Properties predicted by machine learning for materials that may not exist.

[ML-r2SCAN meta-GGA] La4Cu [I4/m]: plasma frequency ω_p = 3.09 eV
[ML-r2SCAN meta-GGA] Ga₃ZnZr₂ [Cmmm]: plasma frequency ω_p = 4.88 eV
[ML-r2SCAN meta-GGA] La6InCoNi3Rh2 [P4mm]: plasma frequency ω_p = 2.64 eV
[ML-r2SCAN meta-GGA] Hf5Ru6Al [Immm]: plasma frequency ω_p = 3.86 eV